Compound; Symmetry; Case; Functional; Result
radium strontium selenide (Ra2SrSe3); No. 164; temperature: 300 K; ML-r2SCAN+rVV10; phonon thermal conductivity for a grain size of 100 nm 2.79 W/(m·K)
Y4PN; Imma; -; ML-r2SCAN; ρλ product along the least favorable axis 43.6 ×10⁻¹⁶ Ω m²
Co6C13O12S2; No. 9; -; ML-r2SCAN; α_e 44.2 Å³ per formula unit
barium zirconium molybdenum oxide (Ba2ZrMoO6); No. 8; -; ML-r2SCAN+U; min(E_non-FM) − E_FM -37 meV per magnetic atom